1. In0.4375Ga0.5625As/In0.375Al0.5Ga0.125As on InP(110): ML-HSE06+SOC (remark: this method failed a lab check) hole barrier from the first layer into the second 0.24 eV
2. HgZnS2 (P3m1), at 300 K: ML-r²SCAN isotopically pure lattice thermal conductivity 2.14 W/(m K)